# Predictions of a model fitted to DFT for materials that may not exist (not calculations)

ML-r2SCAN+rVV10 run on HgP [Pbca] finished: estimated least direct gap with spin-orbit coupling = 0.94 eV
ML-r2SCAN+rVV10 run on monoclinic LaAgTeSe [P21] finished: estimated least direct gap with spin-orbit coupling = 1.01 eV
ML-HSE06 run on trigonal BaPtTeO6 [P312] finished: estimated least direct gap with spin-orbit coupling = 3.89 eV
ML-r2SCAN+rVV10 run on monoclinic C6H16MgO8 [P21/c] finished: estimated least direct gap with spin-orbit coupling = 5.91 eV
ML-HSE06 run on tetragonal AlSb [P42/mnm] finished: estimated least direct gap with spin-orbit coupling = 1.49 eV
ML-HSE06 run on rhombohedral Cs2PbHf2O6 [R3] finished: estimated least direct gap with spin-orbit coupling = 4.44 eV
ML-HSE06 run on monoclinic H14PbC13N4O2 [P21/m] finished: estimated least direct gap with spin-orbit coupling = 3.34 eV
ML-r2SCAN run on monoclinic Ca3Pu2ThN6 [C2/m] finished: estimated least direct gap with spin-orbit coupling = 0.44 eV
ML-r2SCAN+rVV10 run on monoclinic K2PbMg2Se4 [C2/m] finished: estimated least direct gap with spin-orbit coupling = 2.15 eV
ML-HSE06 run on monoclinic ClTeO4F [C2/m] finished: estimated least direct gap with spin-orbit coupling = 3.96 eV
ML-HSE06 run on hexagonal Rb3PoS2 [P-62m] finished: estimated least direct gap with spin-orbit coupling = 1.44 eV
ML-GW (G0W0 from r2SCAN) run on monoclinic AgZnLaSe3 [Cm] finished: estimated least direct gap with spin-orbit coupling = 2.12 eV